Estimated by a model fitted to DFT

C, Bi substituting C and migrating via a C vacancy, q = -2, diamond-cubic by ML-estimated r2SCAN → migration barrier 9.61 eV
AlN (P63mc), Ta migration by the interstitial mechanism, wurtzite, charge +3 by ML-estimated r2SCAN → migration barrier 1.92 eV
ZrSiO4 (I41/amd), interstitially diffusing C [+4], zircon-type by ML-HSE06 → long-range migration barrier 1.89 eV
Mo, vacancy-assisted P on Mo sites (with V_Mo), bcc by ML-r2SCAN → kinetic barrier to long-range diffusion 1.44 eV
LiTaO3 (R3c), interstitial N atom, q = -1, rhombohedral by surrogate HSE06 → long-range migration barrier 1.07 eV
ZrO2, C_int(0), tetragonal by surrogate r2SCAN → energy barrier for diffusion (excluding formation) 1.76 eV
bixbyite Sc2O3, Ni(Sc) diffusing via V(Sc) [-2] by estimated r2SCAN → migration barrier 2.62 eV
InP, interstitial W atoms, q = +1, zinc-blende by surrogate r2SCAN → rate-limiting migration barrier 0.98 eV
C54 TiSi2, Cl(Si) diffusing via V(Si) by surrogate r2SCAN → migration barrier 1.11 eV
Y3Al5O12 (Ia-3d), interstitial Mo carrying total charge +2, garnet by surrogate r2SCAN → activation energy for migration 1.13 eV
WS2, As interstitial [+3], bulk 2H by ML-estimated r2SCAN → long-range migration barrier 1.31 eV
4H-SiC, N on Si moving with a neighbouring V_Si carrying total charge -1 by ML-predicted HSE06 → migration barrier 6.72 eV
TiO2 (P42/mnm), fluorine hopping via vacancies, rutile, on O's site, paired with a vacancy of O, charge +3 by estimated HSE06 → rate-limiting migration barrier 0.95 eV
BAs (F-43m), B-site Sr with an adjacent B vacancy in charge state -4, zinc-blende by ML-HSE06 → migration barrier 4.07 eV
NiSi2 (Fm-3m), interstitial H atoms, fluorite-type by ML-estimated r2SCAN → migration barrier 0.41 eV
CdTe, interstitially diffusing Sb [-1], zinc-blende by ML-predicted r2SCAN → long-range migration barrier 0.71 eV
Si (Fd-3m), Ni migration by the interstitial mechanism, diamond-cubic, charge +1 by ML-HSE06 → rate-limiting migration barrier 0.27 eV
CoSi2 (Fm-3m), vacancy-mediated silver diffusion, fluorite-type, on Si's site, paired with a vacancy of Si by ML-r2SCAN → energy barrier for diffusion (excluding formation) 1.9 eV
Al2O3, Mn in interstitial configuration, q = +4, corundum by ML-estimated r2SCAN → diffusion barrier 3.7 eV
zinc-blende ZnTe, +1 state of interstitially diffusing Fe by ML-estimated r2SCAN → migration barrier 0.3 eV
In2O3 (Ia-3), B_i with charge +1, bixbyite by ML-estimated HSE06 → migration enthalpy 1.56 eV
hcp Ru, P_Ru–V_Ru complex by surrogate r2SCAN → hopping barrier for long-range diffusion 1.77 eV
orthorhombic YF3, Br(i) in charge state -1 by ML-estimated HSE06 → migration barrier 0.89 eV
crystalline InGaZnO4, with Ga and Zn ordered in rows, Ta(i), q = +4 by estimated r2SCAN → hopping barrier for long-range diffusion 1.47 eV
GaN (P63mc), Fe_i in the 0 charge state, wurtzite by ML-predicted r2SCAN → activation energy for migration 0.91 eV
Si2N2O, interstitial Ta atom in the +3 charge state, orthorhombic by ML-predicted r2SCAN → diffusion barrier 1.24 eV
GaP (F-43m), interstitial Pt diffusion, zinc-blende, charge +1 by surrogate HSE06 → long-range migration barrier 0.58 eV
Y2O3 (Ia-3), S migration by the vacancy mechanism, bixbyite, on O's site, paired with a vacancy of O, charge +2 by ML-r2SCAN → energy barrier for diffusion (excluding formation) 1.94 eV
cubic BN, interstitial Cu atoms with charge 0 by estimated HSE06 → rate-limiting migration barrier 0.58 eV
TaN (P-6m2), Sc on Ta moving with a neighbouring V_Ta, WC-type by ML-predicted r2SCAN → migration barrier 3.7 eV
ZnSe (F-43m), S_Se + V_Se complex [+1], zinc-blende by surrogate r2SCAN → diffusion barrier 1.89 eV
rutile SnO2, 0 state of Co on interstitial sites by ML-r2SCAN → energy barrier for diffusion (excluding formation) 0.34 eV